ZrCd4O6 (Cmcm) | ML-HSE06 hybrid DFT | electronic permittivity 4.69
rhombohedral Al₄C₃ (0001) on cubic MgO (100) | ML-r2SCAN+rVV10 (remark: this method failed a lab check) | work of separation 0.98 J/m²
CdSiAs₂P₃ (I4̄2d), cobalt at the cadmium position | ML-r2SCAN+rVV10 with HSE06 band edges (remark: further charges may be stable) | transition level above valence band (0/-1) 0.90 eV
SnTi₂Cr₂O₈ (C2/m) | ML-r2SCAN+U, with HSE06's ε∞ | static permittivity 21.9